Crystal  Theory  Electron barrier [eV]
NiAl (110) in contact with β-gallia-structured Ga2O3 (010)  ML-r2SCAN+rVV10 with HSE06 band edges  0.8
Ru(0001) on GaN(11−20) (wurtzite structure)  ML-r2SCAN+rVV10 with HSE06 band edges  1.3
Ir (001) in contact with CaF2 (110)  ML-r2SCAN+rVV10 with HSE06 band edges  4.9
Cu(001) on Zr-ended SrZrO3(101) (orthorhombic perovskite structure)  ML-r2SCAN+rVV10 with HSE06 band edges  1.9
Ag (001) in contact with LaPO4 (010)  ML-r2SCAN+rVV10 with HSE06 band edges  3.4
Pd (001) in contact with Sn-terminated SrSnO3 (010)  ML-r2SCAN+rVV10 with HSE06 band edges  1.5
Pt (001) in contact with Zr-terminated CaZrO3 (010)  ML-r2SCAN+rVV10 with HSE06 band edges  3.0
V (110) in contact with YAlO3 (100)  ML-r2SCAN+rVV10 with HSE06 band edges  2.5
Cu (111) in contact with ThO2 (111)  ML-r2SCAN+rVV10 with HSE06 band edges  2.6
In (101) in contact with BaSO4 (001)  ML-r2SCAN+rVV10 with HSE06 band edges  3.7
Ir (111) in contact with YPO4 (100)  ML-r2SCAN+rVV10 with HSE06 band edges  4.2
Bi (0001) in contact with Li3PO4 (010)  ML-r2SCAN+rVV10 with HSE06 band edges  4.8
CuAu (101) in contact with Zr-terminated CaZrO3 (010)  ML-r2SCAN+rVV10 with HSE06 band edges  2.5
V(110) on LiGaO2(100) (β-NaFeO2 structure)  ML-r2SCAN+rVV10 with HSE06 band edges  0.8
Ca (111) in contact with layered boron nitride-structured BN (0001)  ML-r2SCAN+rVV10 with HSE06 band edges  1.6
CuPd (110) in contact with AlF3 (01−12)  ML-r2SCAN+rVV10 with HSE06 band edges  2.2
Ta (110) in contact with BeAl2O4 (100)  ML-r2SCAN+rVV10 with HSE06 band edges  4.3
Ga(010) on PbF2(111) (fluorite structure)  ML-r2SCAN+rVV10 with HSE06 band edges  2.1
Cd (0001) in contact with TiO2-terminated BaTiO3 (001)  ML-r2SCAN+rVV10 with HSE06 band edges  -0.1
CoAl (110) in contact with LaOCl (001)  ML-r2SCAN+rVV10 with HSE06 band edges  2.0
Ag (111) in contact with SrO-terminated SrTiO3 (001)  ML-r2SCAN+rVV10 with HSE06 band edges  1.6
Ir(111) on YOF(0001) (rhombohedral oxyfluoride structure)  ML-r2SCAN+rVV10 with HSE06 band edges  4.0
Al3Sc (111) in contact with ZnTiO3 (0001)  ML-r2SCAN+rVV10 with HSE06 band edges  1.0
Rh (111) in contact with Ca-terminated CaTiO3 (010)  ML-r2SCAN+rVV10 with HSE06 band edges  1.4